Rough figures, taken from calculations and perturbed at random

* HfO2 [Pca21], F on O's site next to Y on Hf's site: approximate DFT-HSE06 E_bind for F_O^-1 + Y_Hf^-1 ⇌ (F_O–Y_Hf)^-2 (positive means attraction) 0.33 eV